Machine-learning estimates for possibly hypothetical materials.

Within ML-HSE06 hybrid DFT, Ba2GeTe4 (P2_1/m) is found to have an electronic permittivity of 7.02.
the Pd2Si(10−11)/Cu3Au(111) interface was studied in ML-r²SCAN+rVV10 (remark: this method failed a lab check), where its work of separation equals 2.60 J/m².
Within ML-r²SCANh, Ra3Sc2UO9 (P-3m1) (remark: without LO-TO splitting) is found to have a highest zone-center phonon frequency of 758 cm-1.
AgHgTeCl (Pbam) was studied in ML-r²SCAN+rVV10, where its hole mass equals 0.92 m_e.
An oxygen substitutional on arsenic in CdAs2 (I4_122) was studied in ML-r²SCAN+rVV10 with HSE06 band edges (remark: further charges may be stable), where its transition level above valence band (+1/0) equals 0.90 eV.
Fe2SeB2 (Immm) was studied in ML-r2SCAN meta-GGA, where its plasma frequency equals 1.91 eV.
Sc2TiO5 (P4mm) was studied in ML-G0W0 with spin-orbit coupling, where its predicted band gap equals 5.03 eV.
Within ML-r²SCAN with hybrid band edges, a-NbO1.82N0.45 in contact with SiGe (remark: a learned potential made the glass; this method failed a lab check) is found to have an electron barrier of 0.17 eV.
Within ML-r²SCAN on a learned potential's paths, nickel vacancy hopping in HfNiAl5 (P4/mmm) (path: the easiest) is found to have a migration barrier of 2.69 eV.
Within ML-r²SCAN+rVV10, TaAs2(20-1) grown on HfS2(0001) (remark: this method failed a lab check) is found to have a work of separation of 0.31 J/m².
The (112) surface plane of TaMn2Pt3 (P4/mmm) was studied in ML-r2SCAN meta-GGA, where its surface energy equals 2.13 J/m2.
Within ML-r²SCANh, Ba2SrWO6 (C2/m) (remark: without LO-TO splitting) is found to have a highest zone-center phonon frequency of 822 cm-1.
Within ML-HSE06 hybrid DFT, amorphous Ga-Ge-Se (39 at.% Ge and 13 at.% Se, balance Ga) (remark: a learned potential made the glass) is found to have a predicted gap without tail states of 1.76 eV.
Within ML-RPBE, the (111) surface plane of Mg7Sc7UZn7Ir7 (F-43m) is found to have an adsorption energy of H by RPBE of -0.60 eV.
Within ML-r²SCAN+rVV10 with HSE06 band edges, the MgF2(110)/Au(001) interface is found to have an electron barrier of 3.39 eV.
KBaLa(NbO4)2 (P1) was studied in ML-r2SCAN meta-GGA, where its formation energy equals -3.17 eV/atom.
the junction between In0.3125Al0.5Ga0.1875As0.1875P0.8125 and In0.25Al0.75As0.8125P0.1875, pseudomorphic on AlAs0.9375P0.0625(110) was studied in ML-HSE06 with spin–orbit coupling (remark: this method failed a lab check), where its hole barrier from the first layer into the second equals -0.25 eV.
Within ML-r2SCAN meta-GGA, the (20-1) surface plane of Na4Pd3RhO8 (C2/m) is found to have a work function of 3.61 eV.
An oxygen interstitial in La2SiO5 (Pnma) (growth conditions most conducive to defect formation) was studied in ML-r²SCAN with HSE06 band edges (remark: further charges may be stable), where its formation energy with Fermi level in mid gap equals 0.68 eV.
a-Hf0.6Si0.4O1.22N0.52 in contact with Ge was studied in ML-r²SCAN with hybrid band edges (remark: a learned potential made the glass; this method failed a lab check), where its electron barrier equals 2.50 eV.
Within ML-r²SCAN+rVV10, amorphous Fe73Zr15La12 oxynitride with 59% N (remark: a learned potential made the glass) is found to have a formation energy of -1.32 eV/atom.
Within ML-r²SCAN with HSE06 band edges, an ErS/AlGaN2(0001) Schottky contact (remark: this method failed a lab check; 4f levels left out) is found to have an electron barrier of 1.36 eV.
Within ML-r2SCAN meta-GGA, the a-SiO2/a-HfO2 heterostructure with a ternary oxide interlayer of 50 cation% C and 50 cation% Ra (remark: a learned potential made the glass; this method failed a lab check; the HfO2 is largely crystalline) is found to have a threshold shift of -1.096 V.
the junction between ZnSe1−xTex (x = 0.125) and AlAs1−xSbx (x = 0.875), pseudomorphic on GaAs(110) was studied in ML-HSE06 with spin–orbit coupling (remark: this method failed a lab check), where its hole barrier from the first layer into the second equals -1.43 eV.